ML estimates for materials that may not exist (not first-principles results):

Al-Fe-Pd-Pt compound Al3Fe2Pd2Pt2 in Pmma | ML-r²SCAN | plasma frequency 3.70 eV
Se5MgAs3 in P63/mcm | ML-r²SCAN | plasma frequency 2.31 eV
La4BiSe2S in Imma | ML-r²SCAN+rVV10 | plasma frequency 3.02 eV
Ti3MnPt2 in Cmmm | ML-r²SCAN | plasma frequency 3.95 eV
Mg-Pt-Zn compound Mg6Pt3Zn in C2/m | ML-r²SCAN | plasma frequency 5.04 eV
Pd-Cu-Bi compound Pd5CuBi2 in P4/mmm | ML-r²SCAN | plasma energy in r2SCAN 4.79 eV
La-In-Ga compound LaIn8Ga6 in P21/c | ML-r²SCAN | plasma frequency 4.44 eV
V12RhSn3 in P-421m | ML-r²SCAN | plasma frequency 1.68 eV
Gd-Cu-Bi-Pt compound GdCu2Bi14Pt4 in P4/mmm | ML-r²SCAN | plasma frequency 3.65 eV
Ca-Lu-Ni-Pt compound Ca6Lu3Ni8Pt2 in P-1 | ML-r²SCAN | plasma frequency 2.44 eV
Li5Zr4F in R3m | ML-r²SCAN+rVV10, from the Fermi surface | mean plasma frequency 2.50 eV
La2Fe5Si4 in Fmmm | ML-r²SCAN | plasma frequency 1.69 eV
Mg3Ta3NbSe8 in R-3m | ML-r²SCAN | plasma frequency 1.76 eV
BaIn3Cu3Sn in P4/mmm | ML-r²SCAN | plasma frequency 5.23 eV
magnesium copper antimonide (Mg2Cu6Sb5) in P4/mmm | ML-r²SCAN | plasma frequency 4.37 eV
Cu2Au2Bi in P4/mbm | ML-r²SCAN | plasma frequency 6.09 eV
Sc2Ti4Al5 in Ibam | ML-r²SCAN | plasma frequency 1.78 eV
palladium calcium telluride (PdCa4Te8) in R-3m | ML-r²SCAN+rVV10 | plasma frequency 2.73 eV
Na6CdAg3Sn2Pt in I4/mmm | ML-r²SCAN | plasma frequency 4.24 eV
CoPSe (cobalt phosphoselenide) in Pmn21 | ML-r²SCAN | plasma frequency 1.06 eV
manganese arsenide (Mn3As2) in C2/m | ML-r²SCAN | plasma frequency 1.84 eV
Ti-Rh-Mo compound TiRhMo2 in Fm-3m | ML-r²SCAN | plasma frequency 5.35 eV
LaPtAl4Po2 in R-3m | ML-r²SCAN | plasma frequency 3.24 eV
Y-Ir-In compound Y2Ir3In2 in C2/m | ML-r²SCAN | plasma frequency 3.42 eV
nickel gallium nitride (Ni6Ga2N) in P4/mmm | ML-r²SCAN | plasma frequency 2.86 eV
K-Li-Sn-Pt compound K7LiSn4Pt24 in Pmm2 | ML-r²SCAN | plasma frequency 2.97 eV
scandium tin selenide (Sc4SnSe4) in P42/nmc | ML-r²SCAN+rVV10 | plasma frequency 1.72 eV
OPt6Ga8 in R-3 | ML-r²SCAN | plasma frequency 4.14 eV
Sr3Au4Ge4 in Immm | ML-r²SCAN | plasma frequency 3.93 eV
ZnCeSn2 in Cmcm | ML-r²SCAN | plasma frequency 3.17 eV
LaRhPtSnSb in P4/nmm | ML-r²SCAN | plasma frequency 4.01 eV
potassium molybdenum selenide (K2MoSe3) in Cmcm | ML-r²SCAN+rVV10 | plasma frequency 0.99 eV